# Properties predicted by machine learning for known or invented materials

ML-r2SCAN+rVV10 with HSE06 band edges run on P42/mnm GeO2(100) on P4/nmm BiOBr(001), fit 2 finished: valence band lineup (GeO2 measured from BiOBr) = -1.57 eV